ML-r²SCAN+U gives tetragonal Ba<sub>2</sub>CuO<sub>2</sub>(SiO<sub>3</sub>) (#87) a formation energy of -2.8 eV/atom.

ML-r²SCAN gives amorphous Sr-La-O-N (cation ratio Sr:La = 51:49, N/(N+O) = 0.48) (remark: a learned potential made the glass) a static dielectric constant of 22.

ML-HSE06 + SOC gives the In<sub>0.0625</sub>Ga<sub>0.9375</sub>As<sub>0.125</sub>Sb<sub>0.875</sub>/In<sub>0.3125</sub>Al<sub>0.6875</sub>As<sub>0.625</sub>P<sub>0.375</sub> heterojunction, pseudomorphic on InP(001) (remark: this method failed a lab check) an electron barrier from the first layer into the second of 0.0 eV.

ML-r²SCAN, quasi-harmonic to first order gives orthorhombic Sr<sub>2</sub>InO<sub>4</sub> (#39) a mean linear thermal expansion at 300 K by r2SCAN of 12 10⁻⁶/K.

ML-r²SCAN predicts that the (5-1-41) surface plane of trigonal ZnTa<sub>2</sub>O<sub>6</sub> (zinc tantalate) (#162) has an ionization potential of 7.7 eV.

ML-r²SCAN+rVV10 predicts that PdTe<sub>2</sub>(0001) on SrF<sub>2</sub>(111) (remark: this method failed a lab check) has a work of separation of 0.3 J/m².

ML-r²SCAN gives amorphous Ni87Al13 oxynitride with 44% N (remark: a learned potential made the glass) a static dielectric constant of 14.

ML-r²SCAN+rVV10 gives Y<sub>2</sub>BiO<sub>2</sub>(001) on PdP<sub>2</sub>O<sub>6</sub>(210) (remark: this method failed a lab check) a work of separation of 3.1 J/m².

ML-r²SCAN+rVV10 with HSE06 band edges predicts that P-3m1 BaMg2As2(0001) on Cmce LaOS(110) has a valence offset (film less substrate) of 0.4 eV.

ML-r²SCAN+U predicts that triclinic TiN<sub>2</sub>O<sub>6</sub> (#2) has a bulk modulus of 21 GPa.

ML-HSE06 + SOC gives the Zn<sub>0.3125</sub>Hg<sub>0.6875</sub>Te/CdTe heterojunction, pseudomorphic on CdTe(001) (remark: this method failed a lab check) an electron barrier from the first layer into the second of 0.7 eV.

an ML model of a dielectric-dependent hybrid + SOC predicts that β-Al0.5Ga1.5O3/β-Al1.25In0.5Ga0.25O3 on β-ScGaO3(−201) (remark: this method failed a lab check) has an electron barrier from the first layer into the second of 0.2 eV.